Neural-network predictions for known or invented materials (not simulated directly):

Formula  Symmetry  Functional  Remark  Result
Fe/AlGaN2(10-10) contact  -  ML-r2SCAN with HSE06 band edges  this method failed a lab check  Φ_Bn 1.93 eV
glassy Ta-Zr-O (cation ratio Ta:Zr = 68:32)  -  ML-r2SCAN+rVV10  a learned potential made the glass  mass density 7.07 g cm⁻³
monoclinic MgCr2O2(AsO4)2  No. 14  ML-r2SCAN+U  -  modulus of rigidity (G) 66 GPa
a-ZrO2 with a Be3Pb metal gate  -  ML-DFT-r2SCAN  a learned potential made the glass; this method failed a lab check  effective gate work function φ_m,eff 3.67 eV